Surrogate-model predictions

Task: estimate the ML-predicted DFT-HSE06 result for a Be–La defect pair (Be_Hf–La_Hf) in monoclinic HfO2 (remark: shallow levels aren't counted).
Answer: E_c − ε(0/−) 4.64 eV

Q: What does ML-DFT-HSE06 give for an Ag–N defect pair (Ag_Al–N_O) in theta-Al2O3 (C2/m) (remark: shallow levels aren't counted)?
A: The E_c − ε(2−/3−) is 2.32 eV.